Compound; Space group; Functional; Spectral position of the reflectivity minimum [nm]
Ir2VTa2; R-3m; ML-r2SCAN; 533